Surrogate-model predictions

Calculations on Ru_i, q = +4 in hafnon, HfSiO4 with ML-r2SCAN yield an activation energy for migration of 1.52 eV.